Output of a DFT surrogate for known or invented materials (not calculations):

crystal; space group; theory; Young's modulus [GPa]
Cs6I2O9; Cmcm, no. 63; ML-DFT (r2SCAN); 26
Sr2Ca4InCuIr2; P-4m2, no. 115; ML-DFT (r2SCAN); 44
Y3V8Bi9As4O48; P1, no. 1; ML-DFT (r2SCAN); 103
Na2SiP2; Ibam, no. 72; ML-DFT (r2SCAN); 44
Rb2Be3S4; Ibam, no. 72; ML-DFT (r2SCAN); 63
Sr2Pt6V; C2/m, no. 12; ML-DFT (r2SCAN); 143
Co2Ag; P-3m1, no. 164; ML-DFT (r2SCAN); 150
ZrRh4Ir; P4/mmm, no. 123; ML-DFT (r2SCAN); 344
Hf31Si; I4/mmm, no. 139; ML-DFT (r2SCAN); 132
Sc3Zn2InSi2As2N6; P-1; ML-DFT (r2SCAN); 164
Ti2PdPt; Amm2, no. 38; ML-DFT (r2SCAN); 154
Ir10Ag16Be14Mn4Al; I4/m, no. 87; ML-DFT (r2SCAN); 163
Li2WHfN4; I-42m, no. 121; ML-r²SCAN+rVV10; 135
MnNb3Bi3C3O19; Pmm2, no. 25; ML-r²SCAN+U; 120
Sc5SnS4; C2/m, no. 12; ML-DFT (r2SCAN); 135
CdZnS2; R-3c; ML-r²SCAN+rVV10; 64
Ni2AuGa2; P4/mbm, no. 127; ML-DFT (r2SCAN); 137
Pd3Te4; R-3m, no. 166; ML-r²SCAN+rVV10; 70
PtSn3O8; Pmm2, no. 25; ML-DFT (r2SCAN); 240
Rb2Cd2AsP; P21/c, no. 14; ML-r²SCAN+rVV10; 40
Mn2RhSe4; Cm, no. 8; ML-DFT (r2SCAN); 70
LaCr; Fm-3m, no. 225; ML-r²SCAN+rVV10; 49
LiCaFe4P4; P4/mmm; ML-DFT (r2SCAN); 108
MnIn2Te3S2; P212121, no. 19; ML-r²SCAN+rVV10; 34
Na4Li7MgSn4; P-43m, no. 215; ML-DFT (r2SCAN); 45
Cs3Hg2SnBi; P21/m, no. 11; ML-r²SCAN+rVV10; 17
FeRu3Al2; Cmmm, no. 65; ML-DFT (r2SCAN); 318
Ti2BeSi2HgW12; P-4m2; ML-DFT (r2SCAN); 308
SrSi7P10; P1; ML-r²SCAN+rVV10; 90
SnCH2Br3; Pmm2, no. 25; ML-r²SCAN+rVV10; 17
HfTaSe; P4/nmm, no. 129; ML-DFT (r2SCAN); 113
V3Ir2As; P63/mmc, no. 194; ML-DFT (r2SCAN); 290